ML estimates for possibly hypothetical materials:

[ML-r2SCAN] LaCoO3 in Pnma, neutral O vacancy, O-rich: unrelaxed formation energy = 3.48 eV
[ML-r2SCAN] ordered Mg0.5Zn0.5GeO3 in C2/c, #15: mean longitudinal polar phonon = 67.3 meV